Estimates, from a fitted model

For each compound: ML-estimated total thermal conductivity [W/(m K)]; ML-estimated average volume per atom [Å³ per atom]
AlGeTe<sub>3</sub>: 1.05 29.6
rhombohedral CoPtO<sub>3</sub> (R-3c): 9.7 10.40
HO<sub>3</sub>P: 2.66 11.27
Li<sub>2</sub>ZrSeO<sub>6</sub>: 3.56 10.47
La<sub>3</sub>TaO<sub>7</sub>: 1.32 14.93
Ca<sub>1.008</sub>Mg<sub>0.984</sub>Fe<sub>0.005</sub>Mn<sub>0.0029</sub>Ni<sub>0.0001</sub>C<sub>2</sub>O<sub>6</sub>: 5.7 10.59
Mg<sub>2</sub>Ge<sub>0.62</sub>Si<sub>0.38</sub>: 3.90 21.5
Ba3S7Ti2: 0.498 24.8
ZnCuSb: 35.8 18.30
Ba0.8K0.2O2: 1.25 16.68
Tl<sub>3</sub>Bi<sub>2</sub>O<sub>6</sub>Cl<sub>3</sub>: 0.94 18.44
KSbO2: 2.01 19.14
RbMgBS<sub>3</sub>: 1.41 24.6
Nd<sub>0.7</sub>Er<sub>0.3</sub>FeO<sub>3</sub>: 3.77 11.79
BaS7P12: 1.86 22.9
RbPb<sub>2</sub>F<sub>5</sub>: 0.71 18.24
InCl<sub>3</sub>: 1.69 26.5
Li<sub>2</sub>TeRuO<sub>6</sub>: 4.24 10.37
AlAg0.1Li0.9S2: 2.92 19.33
Ir<sub>0.94</sub>Au<sub>0.06</sub>: 90 14.32
Mg<sub>4</sub>CrFe<sub>2</sub>O<sub>7</sub>: 4.83 9.98
Cd0.9Ba0.1F2: 1.96 13.67
NdCuBi<sub>5</sub>O<sub>10</sub>: 1.18 15.33
As<sub>4</sub>Cd<sub>5</sub>Sr: 1.75 24.6